According to ML-r2SCAN, MnGa in Pm-3m (remark: without LO-TO splitting) has a highest zone-center phonon frequency of 207 cm-1.